Surrogate-model predictions

MoP(0001) (P6̄m2)/Pd₃Sn(111) (Pm3̄m) / estimated r²SCAN+rVV10 / interfacial work of separation: 3.9 J m-2